Wherever a method is named below, the value is a machine-learned estimate of what it would give, not a calculation or measurement. Some random noise has been added.

We report the ML-estimated r2SCAN relaxed work of adhesion for Ni(111) on KTaO3(110) with 1.1e15 atoms/cm² of chlorine where the two meet (remark: not checked against measurements) as 0.22 J/m^2.
The relaxed separation energy per unit area obtained with ML-estimated r2SCAN+rVV10 for a layer of RuAl(110) on a substrate of YB2(10-11) with fluorine at a dose of 6.3e14 cm^-2 sandwiched between them (remark: this method has passed no lab check, and failed one on pairs that react) is 1.3 J/m^2.
Our ML-estimated r2SCAN estimate of the interfacial work of separation for YF3(111) covered first with chlorine impurities at 1.3e15 cm⁻² and then with Ir(111) (remark: not checked against measurements) is about 0.25 J/m^2.
According to ML-estimated r2SCAN, the work of separation for an overlayer of RuAl(110) on baddeleyite-structured ZrO2(111) with sulfur impurities at 1.0e15 cm⁻² at the buried interface (remark: not checked against measurements) equals 0.08 J/m^2.
[ML-estimated r2SCAN+rVV10] The relaxed separation work for the Ni(001)/RuO2(110) stack with 8.9 carbon atoms per square nanometre between the layers (remark: this method has passed no lab check, and failed one on pairs that react) is 2.07 J/m^2.
We consider an overlayer of Co(0001) on WO3(001) with 4.6e14 oxygen atoms per square centimetre at the buried interface (remark: this method failed a lab check: a work of adhesion's change between two substrates), for which the ML-estimated r2SCAN+rVV10 work of separation (relaxed separated slabs minus the joined interface, per unit area, with the impurity on its preferred side) is 0.60 J/m^2.
